Crystal	Space group	System	Method	Thermal diffusivity due to phonons [mm²/s]
cubic In2Hf2O7	Fd-3m, #227	at T = 300 K	ML-r2SCAN	0.61
tetragonal SmVO4 (samarium vanadate)	I41/amd, #141	at T = 300 K	ML-r2SCAN	4.1
monoclinic Ba6Cr2IrO12	P21/c, #14	at T = 300 K	ML-r2SCAN+U	1.09
rhombohedral ErIn(BO3)2	R-3, #148	at T = 300 K	ML-r2SCAN	4.0
trigonal MnCl2 (manganese(II) chloride)	P-3m1, #164	at T = 300 K	ML-r2SCAN+U+rVV10	2.39
Ta3In3N8	Ccc2	at 300 K	ML-r2SCAN	4.1
orthorhombic BaAg2TiSe4	I222, #23	at T = 300 K	ML-r2SCAN+rVV10	0.346
orthorhombic Mg2SiTe4	Pnma, #62	at T = 300 K	ML-r2SCAN	1.33
monoclinic Be2SiF8	C2/m, #12	at T = 300 K	ML-r2SCAN	1.90
K2SiO3	Cmc21	at 300 K	ML-r2SCAN	0.99
ZrTiMoO6	Pc	at 300 K	ML-r2SCAN+U	2.37
monoclinic Ba2SiO2S2	P21/m, #11	at T = 300 K	ML-r2SCAN+rVV10	1.45
tetragonal PtSe	P42/mmc, #131	at T = 300 K	ML-r2SCAN	20.5
ThHfN2Te	P21/m	at 300 K	ML-r2SCAN	4.6
ScPTe3	P-31m	at 300 K	ML-r2SCAN+rVV10	2.16
Sr21LiGe7Bi7As	P1	at 300 K	ML-r2SCAN+rVV10	0.58
tetragonal HgZnSe2	I-42d, #122	at T = 300 K	ML-r2SCAN+rVV10	0.52
Ge2WO5	Pbcn	at 300 K	ML-r2SCAN	0.84
trigonal Ni4V2O9	P-3c1, #165	at T = 300 K	ML-r2SCAN	1.99
hexagonal Na3Ca3GaP4	P63mc, #186	at T = 300 K	ML-r2SCAN+rVV10	1.04
triclinic Ba2Al2SbAsO2	P-1, #2	at T = 300 K	ML-r2SCAN	2.20
orthorhombic Ra2SeI2	Ibam, #72	at T = 300 K	ML-r2SCAN+rVV10	0.73
monoclinic NdCdAs5O10	P21/c, #14	at T = 300 K	ML-r2SCAN	0.68
monoclinic In4C2SeO	Cc, #9	at T = 300 K	ML-r2SCAN	4.7
orthorhombic Gd3CuO6	P212121, #19	at T = 300 K	ML-r2SCAN	1.76
tetragonal MgSnN2 (magnesium tin nitride)	I-42d, #122	at T = 300 K	ML-r2SCAN	23.6
triclinic CuCo2(PaO4)2	P-1, #2	at T = 300 K	ML-r2SCAN+U	1.68
orthorhombic BaGa2Te2S2	Cccm, #66	at T = 300 K	ML-r2SCAN+rVV10	1.31
cubic CuCr4GeO8	F-43m, #216	at T = 300 K	ML-r2SCAN	3.21
monoclinic AgSnSiP3	Cm, #8	at T = 300 K	ML-r2SCAN	4.6
tetragonal BaRaI4	P42212, #94	at T = 300 K	ML-r2SCAN+rVV10	0.43
rhombohedral CsErS2	R-3m, #166	at T = 300 K	ML-r2SCAN	2.96